Estimates for ideal, clean interfaces

## Im-3m V(100) on Fd-3m Ge(100)
ML-estimated r2SCAN+rVV10 results
remark: this method failed a lab check: work of separation
separation work: 3.3 J/m2

## fluorite-type nickel disilicide (111) grown on tetragonal copper aluminum diselenide (101)
ML-estimated r2SCAN+rVV10 results
remark: this method failed a lab check: work of separation
separation work: 1.1 J/m2

## tetragonal lanthanum copper oxyselenide (100) grown on orthorhombic antimony selenide (101)
ML-estimated r2SCAN+rVV10 results
separation work: 0.5 J/m2

## hexagonal tungsten carbide (10$\bar{1}$0) grown on tetragonal Mo$_5$Ge$_3$(110)
ML-estimated r2SCAN+rVV10 results
separation work: 4.3 J/m2

## cubic LuRh$_2$(110) grown on delafossite PtCoO$_2$(0001)
ML-estimated r2SCAN+rVV10 results
separation work: 5.4 J/m2

## ZrSi2-type hafnium digermanide (001) grown on hexagonal lanthanum fluoride selenide (10$\bar{1}$0)
ML-estimated r2SCAN+rVV10 results
remark: this method failed a lab check: work of separation
separation work: 0.7 J/m2

## rhombohedral sodium bismuthate (0001) grown on α-BiTaO$_4$(010)
ML-estimated r2SCAN+rVV10 results
separation work: 0.9 J/m2

## P-62m Pt2Ge(10-11) on P63/mmc TiSe(10-10)
ML-estimated r2SCAN+rVV10 results
separation work: 2 J/m2

## β-ThCl$_4$(100) grown on tetragonal Th$_2$N$_2$Te(102)
ML-estimated r2SCAN+rVV10 results
separation work: 0.3 J/m2

## Pm-3m MgAg(110) on P4/nmm ZrSiSe(001)
ML-estimated r2SCAN+rVV10 results
separation work: 0.9 J/m2

## cubic LaRu$_2$(100) grown on antiperovskite Ti$_3$AlN(110)
ML-estimated r2SCAN+rVV10 results
separation work: 4.3 J/m2

## Fd-3m LiGa(110) on Fm-3m LaS(100)
ML-estimated r2SCAN+rVV10 results
separation work: 1.2 J/m2